A fitted model's guesses for materials that may not exist:

- Li2CrO4 (lithium chromate) (Cm, monoclinic): ML-r²SCAN vibrational free energy (1000 K) -186 meV/atom
- LaCuZn3 (Cmcm, orthorhombic): ML-r2SCAN+rVV10 interband ε2 (5 eV) 7.18
- Ag2MgSiSe4 (I-4, tetragonal): ML-r2SCAN shifted to the HSE06 gap refractive index at 589 nm (along c) 2.65
- Ba15La7Sb8P9 (Pm): ML-r2SCAN+SOC valence spin splitting 0.05 meV
- Sr3AgGe12Pt3Au (I4mm, tetragonal): ML-r²SCAN permittivity at 633 nm (ε1) -3.0
- BaSrTi2N4 (P4mm, tetragonal): ML-r²SCAN hydrostatic bulk modulus 116 GPa
- As2SeS4 (C2/m, monoclinic): ML-r2SCAN+rVV10 gap slope with pressure -90 meV/GPa
- CuZnAl4 (I4_1/amd, tetragonal): ML-r²SCAN sunlight absorbed by an opaque piece 36.9 %
- ScTi4N4 (P2/c, monoclinic): ML-r²SCAN states at the Fermi level 0.430 per eV per atom
- ScRuZn4 (F-43m): ML-r²SCAN reflectance (dip in reflectance) 48.7 %
- Ba2Ni2SnGe3F16 (C2/c, monoclinic): ML-r2SCAN+U and HSE06 refractive index 1.623
- Ni(001) in contact with ZnF2(110): ML-r2SCAN+rVV10 spacing 1.74 Å
- CaYPdSb (Amm2, orthorhombic): ML-r²SCAN reflectance (450 nm) 43.0 %
- NaCaGaF6 (P-31c): ML-r²SCAN hole mass (along c) 16.5 m_e
- YZnScS4 (Imma, orthorhombic): ML-r²SCAN vibrational free energy (298 K) -5 meV/atom
- NaNd2NbO6 (C2/m, monoclinic), for T = 300 K: ML-r²SCAN tunnelling percent of conductivity 11.3